Within ML-DFT-r2SCAN, Al<sub>3</sub>Sb<sub>3</sub>Zr<sub>10</sub> (No. 42) is found to have a shear modulus μ of 69 GPa.
Within ML-DFT-r2SCAN, BaF<sub>8</sub>GeRb<sub>2</sub> (No. 10) is found to have a shear modulus μ of 14.2 GPa.
Ce<sub>3</sub>Cu<sub>19</sub>Sn<sub>8</sub> (No. 221) was studied in ML-DFT-PBEsol, where its shear modulus μ equals 54 GPa.
La<sub>2</sub>Sc<sub>3</sub>Si<sub>3</sub> (No. 25) was studied in ML-DFT-r2SCAN, where its shear modulus μ equals 45.2 GPa.
Li<sub>2</sub>SnSr<sub>4</sub> (No. 141) was studied in ML-DFT-r2SCAN, where its shear modulus μ equals 10.7 GPa.
As<sub>2</sub>Mg<sub>4</sub>Se (No. 227) was studied in ML-r2SCAN+rVV10, where its shear modulus μ equals 20.7 GPa.
Within ML-DFT-r2SCAN, Ag<sub>4</sub>Cu<sub>4</sub>Hf<sub>2</sub>In<sub>3</sub>NiZr<sub>2</sub> (No. 115) is found to have a shear modulus μ of 42.5 GPa.
Within ML-DFT-r2SCAN, Co<sub>2</sub>Pt<sub>3</sub>S<sub>16</sub>Sc<sub>3</sub>Zn<sub>4</sub> (No. 166) is found to have a shear modulus μ of 36.7 GPa.